PtAu2 in R3m by ML-r2SCAN+rVV10 => ΔEf 0.0 eV/atom
MgAl2S in I-42d by ML-r2SCANh => ΔEf -0.5 eV/atom